Learned estimates of DFT results for real and hypothetical materials (not calculations).

* tetragonal ZnSn4 (I41/amd, no. 141): ML-DFT-r2SCAN predicted band-gap energy 0.0 eV